ML-r2SCAN+rVV10 gives triclinic C16Br26Co2O4P2 (P-1, no. 2) a hole effective mass m_h* of 10 mₑ.
ML-r2SCAN+rVV10, averaged at 300 K gives trigonal calcium metaphosphate (CaP2O6) (P-31m, no. 162) an average effective mass of holes of 4 mₑ.
ML-r2SCAN+rVV10, without spin-orbit coupling, averaged at 300 K, over all directions predicts that Na14Li2Ce7Pu7S29 (P-1) has an average effective mass of holes of 23 mₑ.
ML-r2SCAN+U predicts that orthorhombic Y2Ni2O5 (Pmc2_1, no. 26) has a hole effective mass m_h* of 4 mₑ.
ML-r2SCAN+rVV10 predicts that orthorhombic Rb2Np3TlH6Cl24 (Imm2, no. 44) has a hole effective mass m_h* of 21 mₑ.
ML-r2SCAN+U gives trigonal V2Fe3CoAsAu2O18 (P-3, no. 147) a hole effective mass m_h* of 8 mₑ.
ML-r2SCAN+rVV10 predicts that orthorhombic SrZnSe2 (Pmn2_1, no. 31) has a hole effective mass m_h* of 0.8 mₑ.
ML-r2SCAN+rVV10 gives triclinic Cs4K2SbAs (P1, no. 1) a hole effective mass m_h* of 2.9 mₑ.